# ML estimates for known or invented materials (not calculations)

InxGa1−xAs (x = 0.5625)–InxAl1−xAs (x = 0.25) heterointerface (substrate: GaSb(110)) by ML-HSE06+SOC (remark: this method failed a lab check) → valence band offset Ev(In0.5625Ga0.4375As) − Ev(In0.25Al0.75As) 0.26 eV
AlxGa1−xSb (x = 0.625)–Al0.5625Ga0.4375As0.25Sb0.75 heterointerface (substrate: InP(001)) by ML-HSE06+SOC (remark: this method failed a lab check) → valence band offset Ev(Al0.625Ga0.375Sb) − Ev(Al0.5625Ga0.4375As0.25Sb0.75) 0.19 eV